Estimated by a model fitted to DFT

Crystal & Symmetry & Case & Theory & Remark & Result \\
\hline
orthorhombic Si2N2O & - & migration of the bismuth interstitial, net charge 0 & ML-estimated HSE06 & - & migration barrier 0.91 eV \\
InGaZnO4 & P2/m, no. 10 & boron at the indium position adjacent to iron at the indium position, an ordered alloy & ML-HSE06 & - & E_bind (B_In^• + Fe_In^• -> (B_In–Fe_In)^••, energy released on pairing) 0.14 eV \\
4H-SiC & P63mc & B on Si's site next to Zr on Si's site & ML-HSE06 & - & E_bind (Fermi energy at mid-gap, energy released on pairing) 0.23 eV \\
HfO2 & Pca21 & N migration by the interstitial mechanism, polar orthorhombic, charge -3 & ML-HSE06 & - & migration barrier 1.28 eV \\
wurtzite BeO & - & silver at the beryllium position adjacent to germanium at the beryllium position & ML-HSE06 & - & E_bind (Fermi energy at the valence band edge, energy released on pairing) -0.83 eV \\
rutile SnO2 & P42/mnm & Be on Sn's site next to Ge on Sn's site & surrogate HSE06 & - & E_bind (Fermi energy at mid-gap, energy released on pairing) 0.26 eV \\
corundum Al2O3 & - & migration of the Nb_Al–Va_Al pair, doubly negative & ML-r²SCAN & - & migration barrier 2.66 eV \\
diamond-cubic C & - & migration of the scandium interstitial, triply positive & ML-r²SCAN & - & migration barrier 2.25 eV \\
rhombohedral perovskite LaAlO3 & - & beryllium at the lanthanum position adjacent to an interstitial chlorine atom & ML-HSE06 & - & E_bind (Be_La′ + Cl_i′ -> (Be_La–Cl_i)′′, energy released on pairing) 1.27 eV \\
fluorite-type CoSi2 & - & migration of the Bi_Si–Va_Si pair & surrogate r²SCAN & - & migration barrier 2.07 eV \\
bixbyite In2O3 & - & copper at the indium position adjacent to fluorine at the oxygen position & surrogate HSE06 & shallow levels aren't counted & trap depth E_c − E_t (+/0) 1.75 eV \\
wurtzite AlN & P63mc & Ag on Al's site next to interstitial N & ML-predicted HSE06 & shallow levels aren't counted & trap level E_t − E_v (-/2-) 3.5 eV \\
2H-WSe2 & - & cadmium at the tungsten position adjacent to tantalum at the tungsten position & ML-HSE06 & - & E_bind (Cd_W′′ + Ta_W′ -> (Cd_W–Ta_W)′′′, energy released on pairing) -0.89 eV \\
HfZrO4 & Pc, no. 7 & indium at the zirconium position adjacent to an interstitial copper atom, an ordered alloy & ML-predicted HSE06 & - & E_bind (In_Zr^× + Cu_i^•• -> (In_Zr–Cu_i)^••, energy released on pairing) 0.63 eV \\
h-BN & - & scandium at the boron position adjacent to an interstitial lithium atom & estimated HSE06 & shallow levels aren't counted & trap depth E_c − E_t (0/-) 0.63 eV \\
beta-Ga2O3 & - & lithium at the gallium position adjacent to sodium at the gallium position & estimated HSE06 & - & E_bind (Li_Ga′ + Na_Ga′′ -> (Li_Ga–Na_Ga)′′′, energy released on pairing) -0.14 eV \\